Within ML-r²SCAN+U, BaPu(PO4)2 (C2/m) is found to have a modulus of rigidity (G) of 33.8 GPa.
I41/amd Sn(100) on Pmn21 Cu2HgSiS4(010) was studied in ML-r²SCAN+rVV10 with HSE06 band edges (remark: this method failed a lab check), where its Schottky barrier Φn equals 0.38 eV.